Estimates from a network trained on simulations for known or invented materials (not simulated directly):

ML-HSE gives C$_{16}$H$_{24}$CoN$_2$O$_{14}$Te$_2$ (space group #2) an estimated energy gap of 3.3 eV.

ML-r²SCAN gives La2WC2 (space group I-4m2) an estimated energy gap of 0.0 eV.

ML-r²SCAN gives F1 La1 S2 Sr1 (100) (space group No. 129) a surface energy σ of 0.5 J m-2.

ML-r²SCAN with HSE06's shift gives glassy Sb$_{11}$Al$_{61}$Se$_{28}$ (remark: a learned potential made the glass; this method failed a lab check) an estimated Tauc gap energy E$_T$ of 1.6 eV.

ML-r²SCAN+U gives CrIrF$_6$ (space group #148) a bulk modulus K of 55 GPa.

ML-r²SCAN+rVV10 predicts that Cr (110) on FeB-type ZrSi (111) (remark: this method failed a lab check) has a reversible work per unit area to separate the interface into two free surfaces of 3.6 J m-2.

ML-HSE06 + spin-orbit coupling predicts that the In$_{0.3125}$Ga$_{0.6875}$As$_{0.75}$P$_{0.25}$–AlGaAs (25% Al) heterointerface on a (110) GaAs substrate (remark: this method failed a lab check) has a valence band offset E$_v$(first layer) − E$_v$(second layer) of 0.2 eV.

ML-HSE06 on a learned potential's paths gives migration of the zinc interstitial in Zn$_2$OS (space group #122) (ion charge: 2, path: the easiest) a migration barrier of 0.5 eV.